Machine-learning estimates, not calculations

Q: What does ML-HSE06 give for vanadium at an interstitial site paired with a S dopant on an O site in baddeleyite (zirconium(IV) oxide)?
A: The binding energy (positive if bound) for S_O²⁺ + vanadiumᵢ³⁺ ⇌ (S_O-vanadiumᵢ)⁵⁺ is -0.56 eV.